Estimates for ideal, clean interfaces

formula, functional, remark, result
film of Ti3O(0001) on Ir2P(111), estimated r2SCAN+rVV10, -, separation work 5.27 J/m2
film of CaHBr(001) on MgTe(11-20), estimated r2SCAN+rVV10, -, separation work 0.17 J/m2
film of ZrW2(111) on ErMg(110), estimated r2SCAN+rVV10, -, separation work 3.54 J/m2
CuZn(110) deposited on MgAl2O4(001), estimated r2SCAN+rVV10, this method failed a lab check: a work of adhesion's change between two substrates, ideal work of separation (W_sep) 0.59 J/m2
Na(110) deposited on BaSO4(100), estimated r2SCAN+rVV10, this method failed a lab check: a work of adhesion's change between two substrates, ideal work of separation (W_sep) 0.69 J/m2
film of Nb3B2(110) on Sc3InN(110), estimated r2SCAN+rVV10, -, separation work 3.07 J/m2
Mo(110) deposited on MoO3(100), estimated r2SCAN+rVV10, this method failed a lab check: a work of adhesion's change between two substrates, ideal work of separation (W_sep) 2.45 J/m2
film of Mo3Ge(100) on Zr3O(10-11), estimated r2SCAN+rVV10, -, separation work 3.78 J/m2
I4/mcm Ni2B(101) on C2/c LaNbO4(22-1), estimated r2SCAN+rVV10, this method failed a lab check: work of separation, separation work 1.34 J/m2
P-3m1 HfTe2(0001) on F-43m ZnS(111)B, estimated r2SCAN+rVV10, this method failed a lab check: work of separation, separation work 0.39 J/m2
Zn(0001) deposited on Nb-terminated NbB2(0001), estimated r2SCAN+rVV10, "this method has passed no lab check, and failed one on pairs that react", ideal work of separation (W_sep) 3.43 J/m2
film of CuTe(001) on FeF2(001), estimated r2SCAN+rVV10, this method failed a lab check: work of separation, separation work 0.42 J/m2
film of ZrRu(110) on PaN(100), estimated r2SCAN+rVV10, -, separation work 2.82 J/m2
Fm-3m Al(110) on F-43m LiZnP(110), estimated r2SCAN+rVV10, this method failed a lab check: work of separation, separation work 1.08 J/m2
film of ZnRh2O4(100) on InN(11-20), estimated r2SCAN+rVV10, -, separation work 2.67 J/m2
film of Nb3Sn(111) on BaMg2Sb2(0001), estimated r2SCAN+rVV10, this method failed a lab check: work of separation, separation work 1.79 J/m2